Estimates, from a fitted model

entry: ZrC₀.₈₉₁₈Sn₀.₀₁₈₂ | ML-estimated work function | 4.55 eV
entry: Ag2 Sb1 | ML-estimated work function | 4.75 eV